Estimates for ideal, clean interfaces

compound & functional & remark & result \\
\hline
I-42m Cu2CdSiTe4(001)/Pm-3m RbMnF3(100) interface & ML-estimated r²SCAN+rVV10 & - & separation work 0.51 J/m^2 \\
Im-3m V(100)/P42/mnm V8N(110) interface & ML-estimated r²SCAN+rVV10 & - & separation work 5.25 J/m^2 \\
C2/c LaNbO4(010)/P-3m1 ThCu2P2(10-11) interface & ML-estimated r²SCAN+rVV10 & - & separation work 0.99 J/m^2 \\
P63/mmc Ti(10-11)/Fm-3m K2S(110) interface & ML-estimated r²SCAN+rVV10 & this method failed a lab check: work of separation & separation work 1.2 J/m^2 \\
Pnma Ir3Si4(100)/R-3m LaCuO2(01-12) interface & ML-estimated r²SCAN+rVV10 & this method failed a lab check: work of separation & separation work 2.36 J/m^2 \\
P63/mmc YSF(10-10) on Fm-3m LiF(100) & ML-estimated r²SCAN+rVV10 & - & separation work 0.23 J/m^2 \\
P63/mmc C(0001)/I-42d AgGaTe2(110) interface & ML-estimated r²SCAN+rVV10 & this method failed a lab check: work of separation & separation work 0.21 J/m^2 \\
Pm-3m TmAu(110)/Fm-3m Ar(100) interface & ML-estimated r²SCAN+rVV10 & this method failed a lab check: work of separation & separation work 0.22 J/m^2 \\
I41md NbP(001)/Fm-3m TaC(100) interface & ML-estimated r²SCAN+rVV10 & - & separation work 3.06 J/m^2 \\
Pm-3m YB6(110)/P4/mbm V3B2(110) interface & ML-estimated r²SCAN+rVV10 & - & separation work 4.64 J/m^2 \\
Pm-3m Sc3InN(110)/Cmce P(010) interface & ML-estimated r²SCAN+rVV10 & this method failed a lab check: work of separation & separation work 1.73 J/m^2 \\
Al(111)/baddeleyite-type HfO2(−111) stack & ML-estimated r²SCAN+rVV10 & this method failed a lab check: a work of adhesion's change between two substrates & ideal work of separation (W_sep) 0.97 J/m^2 \\
P-3m1 Pd3P2S8(0001)/P-3m1 CaO2H2(0001) interface & ML-estimated r²SCAN+rVV10 & - & separation work 0.13 J/m^2 \\
Fm-3m Ag(111)/P63mc KSnAs(10-10) interface & ML-estimated r²SCAN+rVV10 & this method failed a lab check: work of separation & separation work 0.82 J/m^2 \\
Fm-3m BaS(100)/Fm-3m MgSe(100) interface & ML-estimated r²SCAN+rVV10 & - & separation work 0.45 J/m^2 \\
P63/mmc C(0001)/F-43m ZnTe(110) interface & ML-estimated r²SCAN+rVV10 & this method failed a lab check: work of separation & separation work 0.24 J/m^2 \\
Fm-3m Cu(100)/Im-3m V(110) interface & ML-estimated r²SCAN+rVV10 & - & separation work 4.49 J/m^2 \\
R-3m Sr2NBr(10-14)/I4/mmm Th2N2Te(103) interface & ML-estimated r²SCAN+rVV10 & - & separation work 1.09 J/m^2 \\
P4/mmm TiAlN2(001) [rock salt (100)]/Pa-3 CuS2(100) interface & ML-estimated r²SCAN+rVV10 & - & separation work 2 J/m^2 \\
Pm-3m NbRh3(111) on Pm-3m CoAl(110) & ML-estimated r²SCAN+rVV10 & - & separation work 4.57 J/m^2 \\
Pt(001)/Ti-terminated Ti3AlC2(0001) stack & ML-estimated r²SCAN+rVV10 & this method has passed no lab check, and failed one on pairs that react & ideal work of separation (W_sep) 6.69 J/m^2 \\
F-43m ScPtSb(110)/P21/m Bi2In4S9(001) interface & ML-estimated r²SCAN+rVV10 & - & separation work 1.31 J/m^2 \\
P6/mmm SrAg5(0001)/Fm-3m Au(100) interface & ML-estimated r²SCAN+rVV10 & - & separation work 2.61 J/m^2 \\
Fm-3m CaF2(110) on I41/a CaZnF4(001) & ML-estimated r²SCAN+rVV10 & - & separation work 0.65 J/m^2 \\
P63/mmc Co(0001)/Cmcm NaAlF4(010) interface & ML-estimated r²SCAN+rVV10 & this method failed a lab check: work of separation & separation work 0.31 J/m^2 \\
P63/mmc Ti3AlC2(0001)/Pm-3m ThTe(110) interface & ML-estimated r²SCAN+rVV10 & - & separation work 2.62 J/m^2 \\
Cmc21 Mg2PN3(100)/P42/mnm MgF2(101) interface & ML-estimated r²SCAN+rVV10 & - & separation work 1.64 J/m^2 \\
Im-3m V(100)/Pnma IrGe(011) interface & ML-estimated r²SCAN+rVV10 & - & separation work 4.47 J/m^2 \\
P4/mbm Nb3Si2(100)/P213 OsSi(110) interface & ML-estimated r²SCAN+rVV10 & this method failed a lab check: work of separation & separation work 4.71 J/m^2 \\
Im-3m W(110) on I-42m Ag2BaGeS4(110) & ML-estimated r²SCAN+rVV10 & this method failed a lab check: work of separation & separation work 1.92 J/m^2 \\
Pm-3m Ti3InN(110)/P4/mmm CoPt(001) interface & ML-estimated r²SCAN+rVV10 & - & separation work 5.08 J/m^2 \\
Pnma TiB(001)/P63/mmc Cd(0001) interface & ML-estimated r²SCAN+rVV10 & - & separation work 2.11 J/m^2 \\